trigonal Nb$_2$SiIr$_2$PdPt$_2$ (P$\bar{3}$m1) by ML-DFT (r2SCAN) -> shear modulus 87 GPa
amorphous Mo56Ti35Al9 by ML-DFT (r2SCAN) (remark: a learned potential made the glass) -> density 7.45 g/cm³
Pt(001) on top of Y$_2$Si$_2$O$_7$(111) (thortveitite type) by ML-r²SCAN+rVV10 with HSE06 band edges -> electron barrier 3.26 eV
Ir(111) on top of TiO2-terminated SrTiO$_3$(001) (cubic perovskite type) by ML-r²SCAN+rVV10 (remark: this method failed a lab check) -> work of separation 1.50 J/m²
glassy 84GeO$_2$-16SrO (mol%) by ML-DFT (r2SCAN) (remark: a learned potential made the glass) -> formation energy -2.26 eV/atom
glassy Ge$_{29}$Te$_{44}$Sn$_{27}$ by ML-r²SCAN with HSE06's shift (remark: a learned potential made the glass; this method failed a lab check) -> estimated Tauc gap 0.32 eV
rhombohedral thulium titanium carbide TmTi$_{30}$C$_{31}$ (R$\bar{3}$) by ML-DFT (r2SCAN) -> phonon-limited resistivity at 300 K 17.0 μΩ cm
orthorhombic intermetallic MgPtCu (Imma) by ML-DFT (r2SCAN) -> plasma frequency 5.28 eV
CoSn2N3 (Cmc21) by ML-DFT (r2SCAN) -> bulk modulus 105 GPa
β-Al0.5In0.5GaO3/β-Ga2O3 on β-Al0.75Ga1.25O3(010) by an ML model of a dielectric-dependent hybrid + spin-orbit coupling (remark: this method failed a lab check) -> electron barrier from the first layer into the second 0.18 eV
Li2BeSiSe4 (Pc) by ML-hybrid DFT (HSE06) -> formation energy -1.00 eV/atom
glassy Ti$_{0.76}$Si$_{0.24}$O$_{1.607}$N$_{0.262}$ by an ML model of a learned potential -> density 3.85 g/cm³